Estimated by a model fitted to DFT

a film of Mg2Sn(110) (Fm-3m) on KI(110) (Fm-3m) was studied in surrogate r2SCAN+rVV10, where its ideal work of separation (W_sep) equals 0.5 J/m2. Pm-3m SrTl(110) on C2/m Pt3Si(10-1) was studied in surrogate r2SCAN+rVV10, where its ideal work of separation (W_sep) equals 2.5 J/m2.